# Estimates from a network trained on simulations for known or invented materials

Crystal  Space group  Functional  Predicted band-gap energy [eV]
Lu2Sc4Ti3O15  Cmcm  ML-DD-RSH-CAM with spin-orbit coupling  6.00
CuLa<sub>8</sub>Ba<sub>3</sub>F<sub>32</sub>  Cm  ML-HSE06  4.93
PbTiCaBaO<sub>6</sub>  F-43m  ML-PBE0  4.03
TiHfSc<sub>2</sub>Ge<sub>4</sub>  P2/m  ML-HSE06  0.00
sodium perrhenate (NaReO<sub>4</sub>)  P2<sub>1</sub>/c  ML-DD-r²SCANH with spin-orbit coupling  7.87
VPbRbSe<sub>6</sub>  P312  ML-HSE06  0.68
Zr3Pd3P4  I-43d  ML-HSEsol  0.99
V<sub>2</sub>Tl<sub>4</sub>Si<sub>3</sub>S<sub>5</sub>  I4/mcm  ML-HSE06  0.28